Q: What does ML-r2SCAN+rVV10 give for Sc₃BiSe₆ in R-3, #148 (temp. 300 K)?
A: The ω at 90% κph accumulation is 105 1/cm.